Values estimated by a neural network.

ML-r2SCAN gives UAs3 in Pm-3m an optical absorption per unit volume of a small spherical particle in water between 400 and 700 nm of 11.7 μm²/μm³. ML-r2SCAN predicts that Cu3AlTe4 in P-43m has an optical absorption per unit volume of a small spherical particle in water between 400 and 700 nm of 6.50 μm²/μm³. ML-r2SCAN predicts that YbZn3Pd3Pt7 in P4mm has an optical absorption per unit volume of a small spherical particle in water between 400 and 700 nm of 16.2 μm²/μm³. ML-r2SCAN predicts that KHg6 in Pnma has an optical absorption per unit volume of a small spherical particle in water between 400 and 700 nm of 13.1 μm²/μm³. ML-r2SCAN gives RbPdPuS3 in P-42_1m an optical absorption per unit volume of a small spherical particle in water between 400 and 700 nm of 12.5 μm²/μm³. ML-r2SCAN predicts that Ti2NiGa in P4/mmm has an optical absorption per unit volume of a small spherical particle in water between 400 and 700 nm of 13.1 μm²/μm³. ML-r2SCAN predicts that La2OAu4Pt3 in P-4m2 has an optical absorption per unit volume of a small spherical particle in water between 400 and 700 nm of 15.6 μm²/μm³. ML-r2SCAN gives Sc4NiRh2 in R-3m an optical absorption per unit volume of a small spherical particle in water between 400 and 700 nm of 19.5 μm²/μm³.